Estimates for ideal, clean interfaces

ML-estimated r2SCAN+rVV10 gives Pnnm Pd2B(101) on P-62m TaN(10-10) an interface separation energy of 3.95 J/m2.

ML-estimated r2SCAN+rVV10 predicts that Pbcn V2C(110) on Pna21 MgSiN2(010) (remark: this method failed a lab check: work of separation) has an interface separation energy of 3.05 J/m2.

ML-estimated r2SCAN+rVV10 predicts that Ir4Si5(001)/hexagonal MoTe2(0001) (remark: this method failed a lab check: work of separation) has an interface separation energy of 1.19 J/m2.

ML-estimated r2SCAN+rVV10 gives Li3P(0001)/Ba2Bi2O5(10-1) an interface separation energy of 0.93 J/m2.

ML-estimated r2SCAN+rVV10 predicts that Cmc21 ZrGeTe4(010) on I-42d MgGeP2(110) has an interface separation energy of 0.37 J/m2.

ML-estimated r2SCAN+rVV10 predicts that Nb2Se(001)/Ta2Se(001) has an interface separation energy of 0.7 J/m2.

ML-estimated r2SCAN+rVV10 gives Ir3Si(001)/AlB2-type YSi2(10-10) an interface separation energy of 4.37 J/m2.

ML-estimated r2SCAN+rVV10 gives YNiSb(100)/AlSb(110) an interface separation energy of 1.28 J/m2.

ML-estimated r2SCAN+rVV10 gives NiSi2(110)/Y3Ge5(011) an interface separation energy of 1.64 J/m2.

ML-estimated r2SCAN+rVV10 predicts that P4132 Nb3Al2C(110) on Cmc21 Sr2Nb2O7(010) (remark: this method failed a lab check: work of separation) has an interface separation energy of 1.68 J/m2.

ML-estimated r2SCAN+rVV10 gives NbAs(001)/Cu6Sn5(001) an interface separation energy of 3.4 J/m2.

ML-estimated r2SCAN+rVV10 gives P63/mmc Ti2AlC(0001) on I4/mmm Bi2O2Te(112) (remark: this method failed a lab check: work of separation) an interface separation energy of 4.38 J/m2.